Task: estimate the ML-r²SCAN result for ScSi5Ru7Rh4 [No. 71].
Answer: spin polarisation of current 8 %

Q: What does ML-r²SCAN give for Ba3CuN2 [No. 15]?
A: The spin polarisation of current is 16 %.

Task: estimate the ML-r²SCAN result for La3Sm6Co11B12Pt22 [P-3m1] (remark: 4f moments left out).
Answer: spin polarisation of current 18 %

Task: estimate the ML-r²SCAN result for SmMn4Pt8 [No. 139] (remark: 4f moments left out).
Answer: spin polarisation of current 16 %

Task: estimate the ML-r²SCAN result for Li2MnAl [P4/mmm].
Answer: spin polarisation of current 45 %

Q: What does ML-r²SCAN give for Hf3Fe2Ni [No. 123]?
A: The spin polarisation of current is 45 %.

Q: What does ML-r²SCAN give for Ca4Mn5V3CoPd [P-3m1]?
A: The spin polarisation of current is 24 %.

Task: estimate the ML-r²SCAN result for GdNiAu [No. 189].
Answer: spin polarisation of current 2 %

Q: What does ML-r²SCAN give for CoRh4AgAl2 [No. 123]?
A: The spin polarisation of current is 46 %.

Task: estimate the ML-r²SCAN result for Cu7Si3Pb7 [No. 225].
Answer: spin polarisation of current 13 %

Q: What does ML-r²SCAN give for Gd2Ta3Fe4CoNi2 [No. 164]?
A: The spin polarisation of current is 5 %.

Q: What does ML-r²SCAN give for Rh2MnIn [No. 139]?
A: The spin polarisation of current is 14 %.

Q: What does ML-r²SCAN give for Hf3MgMnZn10Ni5 [No. 1]?
A: The spin polarisation of current is 9 %.

Task: estimate the ML-r²SCAN result for TaNi6Cu [No. 187].
Answer: spin polarisation of current 8 %

Task: estimate the ML-r²SCAN result for ScRuGa3 [No. 221].
Answer: spin polarisation of current 3 %

Task: estimate the ML-r²SCAN result for Ti2VAl [No. 187].
Answer: spin polarisation of current -21 %

Task: estimate the ML-r²SCAN result for ZrCrNi4 [No. 216].
Answer: spin polarisation of current -15 %

Q: What does ML-r2SCAN+rVV10 give for Er4Cu5SiSe6 [I4/mmm] (remark: 4f moments left out)?
A: The spin polarisation of current is -8 %.

Q: What does ML-r²SCAN give for Nb2Fe21Si3Ge3 [No. 225]?
A: The spin polarisation of current is 54 %.

Q: What does ML-r²SCAN give for TaMnNiPt [Pmmm]?
A: The spin polarisation of current is -61 %.

Task: estimate the ML-r²SCAN result for BaFe3Si2 [P63/mmc].
Answer: spin polarisation of current 44 %

Task: estimate the ML-r2SCAN+U result for CaLaGd2O6 [P21/m].
Answer: spin polarisation of current 100 %

Q: What does ML-r²SCAN give for Ni2PtSb [No. 225]?
A: The spin polarisation of current is 28 %.

Q: What does ML-r²SCAN give for Cu2PdPt4Rh2 [No. 123]?
A: The spin polarisation of current is 9 %.